Estimates from a network trained on simulations for materials that may not exist (not simulated directly):

We ran ML-DFT (r2SCAN) on amorphous SiO2/HfO2 with a mixed-oxide dipole layer (50% Ge, 50% Zr, 10.9×10¹⁴ cations/cm²) (remark: a learned potential made the glass; this method failed a lab check; the HfO2 is largely crystalline) and found that its ΔV_th is -0.083 V. We ran ML-DFT (r2SCAN) on amorphous SiO2/HfO2 with an oxide layer of 50% Al and 50% In, at 3.6×10¹⁴ cations/cm² (remark: a learned potential made the glass; this method failed a lab check; the HfO2 is largely crystalline) and found that its ΔV_th is -0.015 V. When the a-SiO2/a-HfO2 heterostructure with a ternary oxide interlayer of 75 cation% Al and 25 cation% Sr is calculated with ML-DFT (r2SCAN) (remark: a learned potential made the glass; this method failed a lab check; the HfO2 is largely crystalline), the ΔV_th is -0.286 V. When amorphous SiO2/HfO2 with an oxide layer of 75% Te and 25% In is calculated with ML-DFT (r2SCAN) (remark: a learned potential made the glass; this method failed a lab check; the HfO2 is largely crystalline), the ΔV_th is -0.676 V. When amorphous SiO2/HfO2 with a mixed-oxide dipole layer (50% La, 50% Zr, 10.9×10¹⁴ cations/cm²) is calculated with ML-DFT (r2SCAN) (remark: a learned potential made the glass; this method failed a lab check; the HfO2 is largely crystalline), the ΔV_th is -0.400 V. When the a-SiO2/a-HfO2 heterostructure with a ternary oxide interlayer of 75 cation% Nb and 25 cation% Sn is calculated with ML-DFT (r2SCAN) (remark: a learned potential made the glass; this method failed a lab check; the HfO2 is largely crystalline), the ΔV_th is -0.217 V. We ran ML-DFT (r2SCAN) on the a-SiO2/a-HfO2 heterostructure with a ternary oxide interlayer of 75 cation% Bi and 25 cation% Mo (remark: a learned potential made the glass; this method failed a lab check; the HfO2 is largely crystalline) and found that its ΔV_th is -0.588 V. We ran ML-DFT (r2SCAN) on the a-SiO2/a-HfO2 heterostructure with a ternary oxide interlayer of 75 cation% Nd and 25 cation% Ce (remark: a learned potential made the glass; this method failed a lab check; the HfO2 is largely crystalline) and found that its ΔV_th is -0.537 V. When the a-SiO2/a-HfO2 heterostructure with a ternary oxide interlayer of 75 cation% Sn and 25 cation% W is calculated with ML-DFT (r2SCAN) (remark: a learned potential made the glass; this method failed a lab check; the HfO2 is largely crystalline), the ΔV_th is -0.129 V. We ran ML-DFT (r2SCAN) on the a-SiO2/a-HfO2 heterostructure with a ternary oxide interlayer of 75 cation% Dy and 25 cation% Ce (remark: a learned potential made the glass; this method failed a lab check; the HfO2 is largely crystalline) and found that its ΔV_th is -0.437 V. We ran ML-DFT (r2SCAN) on the a-SiO2/a-HfO2 heterostructure with a ternary oxide interlayer of 75 cation% Ba and 25 cation% V (remark: a learned potential made the glass; this method failed a lab check; the HfO2 is largely crystalline) and found that its ΔV_th is -1.138 V. When the a-SiO2/a-HfO2 heterostructure with a ternary oxide interlayer of 50 cation% Li and 50 cation% Y is calculated with ML-DFT (r2SCAN) (remark: a learned potential made the glass; this method failed a lab check; the HfO2 is largely crystalline), the ΔV_th is -0.668 V. When amorphous SiO2/HfO2 with an oxide layer of 75% Sc and 25% Sm is calculated with ML-DFT (r2SCAN) (remark: a learned potential made the glass; this method failed a lab check; the HfO2 is largely crystalline), the ΔV_th is -0.225 V. We ran ML-DFT (r2SCAN) on the a-SiO2/a-HfO2 heterostructure with a ternary oxide interlayer of 75 cation% Zr and 25 cation% Sr (remark: a learned potential made the glass; this method failed a lab check; the HfO2 is largely crystalline) and found that its ΔV_th is -0.417 V. When amorphous SiO2/HfO2 with an oxide layer of 75% Zr and 25% Ce is calculated with ML-DFT (r2SCAN) (remark: a learned potential made the glass; this method failed a lab check; the HfO2 is largely crystalline), the ΔV_th is -0.294 V. When an amorphous SiO2/HfO2 gate stack with 10.9×10¹⁴ cations/cm² in its TlO_x dipole layer is calculated with ML-DFT (r2SCAN) (remark: a learned potential made the glass; this method failed a lab check; the HfO2 is largely crystalline), the ΔV_th is -1.157 V. When the a-SiO2/a-HfO2 heterostructure with a ternary oxide interlayer of 50 cation% Po and 50 cation% Sr is calculated with ML-DFT (r2SCAN) (remark: a learned potential made the glass; this method failed a lab check; the HfO2 is largely crystalline), the ΔV_th is -1.093 V. We ran ML-DFT (r2SCAN) on the a-SiO2/a-HfO2 heterostructure with a ternary oxide interlayer of 75 cation% Ag and 25 cation% Ca (remark: a learned potential made the glass; this method failed a lab check; the HfO2 is largely crystalline) and found that its ΔV_th is -0.977 V. When the a-SiO2/a-HfO2 heterostructure with a ternary oxide interlayer of 75 cation% Al and 25 cation% Pa is calculated with ML-DFT (r2SCAN) (remark: a learned potential made the glass; this method failed a lab check; the HfO2 is largely crystalline), the ΔV_th is 0.114 V. We ran ML-DFT (r2SCAN) on the a-SiO2/a-HfO2 heterostructure with a ternary oxide interlayer of 75 cation% Ca and 25 cation% B (remark: a learned potential made the glass; this method failed a lab check; the HfO2 is largely crystalline) and found that its ΔV_th is -0.719 V. We ran ML-DFT (r2SCAN) on the a-SiO2/a-HfO2 heterostructure with a ternary oxide interlayer of 50 cation% Ce and 50 cation% Te (remark: a learned potential made the glass; this method failed a lab check; the HfO2 is largely crystalline) and found that its ΔV_th is -0.630 V. When the a-SiO2/a-HfO2 heterostructure with a ternary oxide interlayer of 75 cation% Sc and 25 cation% Gd is calculated with ML-DFT (r2SCAN) (remark: a learned potential made the glass; this method failed a lab check; the HfO2 is largely crystalline), the ΔV_th is -0.209 V. We ran ML-DFT (r2SCAN) on the a-SiO2/a-HfO2 heterostructure with a ternary oxide interlayer of 50 cation% Lu and 50 cation% Ti (remark: a learned potential made the glass; this method failed a lab check; the HfO2 is largely crystalline) and found that its ΔV_th is -0.091 V. When the a-SiO2/a-HfO2 heterostructure with a ternary oxide interlayer of 75 cation% B and 25 cation% Sm is calculated with ML-DFT (r2SCAN) (remark: a learned potential made the glass; this method failed a lab check; the HfO2 is largely crystalline), the ΔV_th is -0.273 V. We ran ML-DFT (r2SCAN) on amorphous SiO2/HfO2 with an oxide layer of 75% In and 25% Ca (remark: a learned potential made the glass; this method failed a lab check; the HfO2 is largely crystalline) and found that its ΔV_th is -0.399 V. We ran ML-DFT (r2SCAN) on the a-SiO2/a-HfO2 heterostructure with a ternary oxide interlayer of 50 cation% Ga and 50 cation% Y (remark: a learned potential made the glass; this method failed a lab check; the HfO2 is largely crystalline) and found that its ΔV_th is -0.173 V. We ran ML-DFT (r2SCAN) on amorphous SiO2/HfO2 with an oxide layer of 50% Cs and 50% Nb (remark: a learned potential made the glass; this method failed a lab check; the HfO2 is largely crystalline) and found that its ΔV_th is -1.214 V. When amorphous SiO2/HfO2 with a mixed-oxide dipole layer (50% Ag, 50% Zr, 10.9×10¹⁴ cations/cm²) is calculated with ML-DFT (r2SCAN) (remark: a learned potential made the glass; this method failed a lab check; the HfO2 is largely crystalline), the ΔV_th is -0.677 V. We ran ML-DFT (r2SCAN) on the a-SiO2/a-HfO2 heterostructure with a ternary oxide interlayer of 75 cation% Li and 25 cation% Sr (remark: a learned potential made the glass; this method failed a lab check; the HfO2 is largely crystalline) and found that its ΔV_th is -0.965 V. We ran ML-DFT (r2SCAN) on the a-SiO2/a-HfO2 heterostructure with a ternary oxide interlayer of 75 cation% Cs and 25 cation% V (remark: a learned potential made the glass; this method failed a lab check; the HfO2 is largely crystalline) and found that its ΔV_th is -1.718 V. When the a-SiO2/a-HfO2 heterostructure with a ternary oxide interlayer of 50 cation% Mo and 50 cation% Sc is calculated with ML-DFT (r2SCAN) (remark: a learned potential made the glass; this method failed a lab check; the HfO2 is largely crystalline), the ΔV_th is -0.162 V. We ran ML-DFT (r2SCAN) on amorphous SiO2/HfO2 with an oxide layer of 75% Ce and 25% Nb (remark: a learned potential made the glass; this method failed a lab check; the HfO2 is largely crystalline) and found that its ΔV_th is -0.467 V.